Estimates for ideal, clean interfaces

At the ML-predicted r2SCAN+rVV10 level, Im-3m Li(110) on Fm-3m HfN(100) shows a work per unit area to separate the interface into two free surfaces of 1.45 J m⁻².
According to ML-predicted r2SCAN+rVV10, Cmcm YGe(010) on Fm-3m Mg2Si(110) (remark: this method failed a lab check: work of separation) has a work per unit area to separate the interface into two free surfaces of 1.72 J m⁻².